Learned estimates of DFT results for materials that may not exist

When a single Ga ↔ Pd site swap in GaLa2Pd2 (space group C2/c) (charge: 0) is calculated with ML-r²SCAN, the antisite pair formation energy (nearby sites) is 0.73 eV.
We ran ML-GGA-PBEsol on Ba2Sr3Sn2Bi6 (space group Pbam) and found that its B_0 is 32.0 GPa.